Machine-learning estimates, not calculations

With surrogate HSE06, we obtain for a complex of substitutional I on the O site and vanadium at an interstitial site in monoclinic hafnium oxide (P21/c, no. 14) a complex binding energy (isolated defects minus complex) for I_O^{•} + vanadium_i′ -> (I_O-vanadium_i)^{×} of 0.95 eV.